Machine-learning estimates, not calculations

Calculations on the Zr-on-Sn substitution and a single Co interstitial side by side in alpha-SnO with ML-predicted HSE06 yield a binding energy (positive if they attract) (Zr_Sn(0) + Co_i(+2) → Zr_Sn–Co_i(+2)) of 0.18 eV.
Calculations on interstitial Zr in the +1 charge state in CdTe (zinc-blende) with ML-estimated r2SCAN yield a migration barrier of 1.3 eV.
Calculations on the Sc_Zr-Mn_i complex in monoclinic ZrO2 with ML-HSE06 yield a binding energy, neutral complex from neutral partners of 3.4 eV.
With ML-HSE06, we obtain for a complex of Ti substituting for Ge and a Na atom at an interstitial site in Ge-I a binding energy evaluated at mid-gap of 0.13 eV.
Calculations on interstitially diffusing Fe in charge state +1 in monoclinic HfO2 with estimated r2SCAN yield an energy barrier for diffusion (excluding formation) of 2.9 eV.
Calculations on As on N's site next to Sn on Al's site in wurtzite AlN (space group P63mc) with ML-estimated HSE06 yield a Fermi-level-dependent binding energy at mid-gap of 0.24 eV.
With surrogate HSE06, we obtain for the Zr_Si-Na_i complex in beta-Si3N4 a binding energy at E_F = the conduction band's bottom of 0.31 eV.
Calculations on a nearest-neighbor pair of a lithium atom occupying a zinc site and iron on the zinc site in wurtzite ZnO with ML-estimated HSE06 (remark: shallow levels aren't counted) yield a +1/0 ionization level above the VBM of 0.44 eV.
With surrogate HSE06, we obtain for Zr substituting for Ga beside Sn replacing a Ga atom in wurtzite GaN (space group P63mc) a pair binding energy at total charge +1 of -0.31 eV.
Calculations on the S-on-O substitution in the first coordination shell of a single Ca atom replacing Ge in rutile GeO2 with ML-HSE06 yield a binding energy (positive if they attract) (between neutral defects) of 1.89 eV.
With surrogate r2SCAN, we obtain for Mn migration by the interstitial mechanism in GaP (space group F-43m) (zinc-blende, charge 0) a diffusion barrier of 0.58 eV.
Calculations on the Zr_Y-Y_i complex in cubic Y2O3 with ML-estimated HSE06 yield a binding energy (positive if they attract) (Zr_Y(-1) + Y_i(-1) → Zr_Y–Y_i(-2)) of 0.95 eV.